Estimates, from a fitted model

Columns: ML-estimated band gap [eV]; ML-estimated volume per atom [Å³ per atom]; ML-estimated total thermal conductivity [W/(cm K)]; ML-estimated Debye temperature [kelvins]
Y₉Sc₃FeS₁₉ | 1.51, 21, 0.0145, 350
Rb₂VLiSe₄ | 1.66, 31, 0.0082, 150
Mg₃TeS₆ | 2.36, 22, 0.0156, 320
K0.95Li0.05Ta3Te2O12 | 4.02, 14.8, 0.0176, 320
Cu₂Si₀.₀₁Ge₀.₉₉Se₃ (Cc) | 0.87, 22, 0.0152, 250
LaCr₀.₉₈Fe₀.₀₂O₃ | 2.79, 11.7, 0.0495, 520
SrFeBrO₂ (Cmcm) | 2.15, 18.2, 0.0263, 270
Rb2P2PdSe6 | 1.68, 29, 0.0081, 150